Surrogate-model predictions

| compound | theory | work of separation [J/m²] |
|---|---|---|
| face-centered cubic Pt(100) on a hexagonal WN(10-10) substrate | surrogate r2SCAN+rVV10 | 2.7 |
| rutile-type RuO2(101) on a trigonal Ag2F(10-10) substrate | surrogate r2SCAN+rVV10 | 1.3 |
| hexagonal Zn(0001) on a hexagonal WC(10-11) substrate | surrogate r2SCAN+rVV10 | 2.7 |
| P63/mcm Zr5Al3C(0001) on Fm-3m Al(111) | surrogate r2SCAN+rVV10 | 2.8 |
| zinc-blende BN(110) on a monoclinic Lu2WO6(001) substrate | surrogate r2SCAN+rVV10 | 2.3 |
| NaCl-type InTe(110) on a cubic FeRh(110) substrate | surrogate r2SCAN+rVV10 | 2 |
| Pm-3m NbIr3(110) on Fm-3m YP(100) | surrogate r2SCAN+rVV10 | 3.3 |
| cubic AgCl(100) on a monoclinic Ga2Se3(010) substrate | surrogate r2SCAN+rVV10 | 0.7 |